Surrogate-model predictions

* C2/m TaSb2(001) on P-31m SrSb2O6(11-20): ML-predicted r2SCAN+rVV10 (remark: this method failed a lab check: work of separation) interfacial work of separation 3.5 J/m2
* Fm-3m Th(110) on P-3m1 Ta2C(10-10): ML-predicted r2SCAN+rVV10 interfacial work of separation 4.79 J/m2